All values below are estimates from a machine-learned model of what the named method would give, not calculations or measurements. Some random noise has been added.

What does surrogate HSE06 give for the neutral-interstitial binding energy of the defect in Ge (Fd-3m) made by adding the Li_i defect to the dopant-decorated vacancy BeV? 2.05 eV.
As for the Pb(001)/N-ended Ti3AlN(001) (antiperovskite structure) junction incorporating Cl at 5.9 atoms per nm² (remark: not checked against measurements), the interfacial work of separation (both surfaces relaxed, impurity retained by the one that binds it more strongly) with surrogate r2SCAN comes out at 0.0 J/m².
In surrogate r2SCAN, the interface segregation energy associated with an interface between NiSb and SiGe(001) containing one N atom in place of a host Si atom (remark: an idealized interface) is -0.9 eV.
Modelling Ag(001) bonded to Ta-ended TaN(0001) (ε-TaN structure) with 0.80 ML of F in between (remark: not checked against measurements) with surrogate r2SCAN, one finds that the relaxed work of separation is 0.1 J/m2.
Going by surrogate r2SCAN, the relaxed separation work (lower of the values for leaving the impurity on the film or on the substrate) for the Ba(110)/Ta2Si(112) (CuAl2 structure) interface after the addition of P at an areal density of 5.0 nm^-2 (remark: not checked against measurements) should be about 1.7 J/m².
Within surrogate r2SCAN, the interface segregation energy for the amorphous Al0.7Ca0.3O1.35/SiGe3(001) heterointerface hosting one W atom in an interstitial position (remark: an idealized interface; a learned potential made the glass) comes to about -1.0 eV.
Surrogate r2SCAN | substitutional Al on the Si site located at the Si(110)/ScGe boundary (remark: an idealized interface) | interface segregation energy (referenced to the dopant inside the semiconductor, negative if the best interface site attracts it) | -1.1 eV
For one Sb atom in place of a host Si atom and S substituting for Si in adjacent positions in the SiGe (F-43m) lattice, we find the surrogate HSE06 binding energy (energy released when two neutral defects form a neutral pair) to be 0.1 eV.
The entry for the first-neighbour pair formed by a single Nb interstitial and substitutional Ti on the Si site in Si (Fd-3m) records the surrogate HSE06 neutral-pair binding energy as about 1.28 eV.
The surrogate r2SCAN+rVV10 prediction for the relaxed separation work (lower of the values for leaving the impurity on the film or on the substrate) of delafossite-type PtCoO2(01-12) covered first with 13.8 atoms of C per square nanometre and then with Ni(001) (remark: this method has passed no lab check, and failed one on pairs that react) is 1.1 J/m².
Next is one In atom in place of a host Si atom with a single Cu interstitial as its nearest neighbour in SiGe, ordered as zinc blende (the real alloy is random), where surrogate HSE06 puts the association energy (energy released on pairing, with all species neutral) at 1.75 eV.
In this work, the work of separation (relaxed, with the impurity staying on whichever surface gives the lower energy) for Ag(001) on SnO2(101) (rutile structure) with C at a coverage of 1.05 ML where the two meet (remark: this method failed a lab check: a work of adhesion's change between two substrates) at the surrogate r2SCAN+rVV10 level is 0.8 J/m2.
The interfacial work of separation obtained with surrogate r2SCAN for W(110) deposited over an amount of Zr equivalent to 0.29 ML on Ta-ended tungsten carbide-type TaN(0001) (remark: not checked against measurements) is about 2.61 J/m².
Next is As occupying one Si site adjacent to interstitial Ni in silicon, where surrogate HSE06 puts the binding energy (cost of moving the two defects far apart, all species neutral) at 0.4 eV.
Note on HfOs (relaxed from COD 1523505) on Si(110) with a single vanadium interstitial at the interface (remark: an idealized interface): interfacial dopant segregation energy with surrogate r2SCAN is -2.59 eV.
For one Hf atom in an interstitial position where HfGe2 meets Si(110) (remark: an idealized interface), we find the surrogate r2SCAN interface segregation energy (lowest-energy interface site minus semiconductor bulk site) to be -2.1 eV.
With surrogate HSE06, the pair stabilization energy (energy saved by combining two neutral defects into a neutral complex) for a single Se atom replacing O next to the H interstitial in La2O3 (P-3m1) is 0.2 eV.
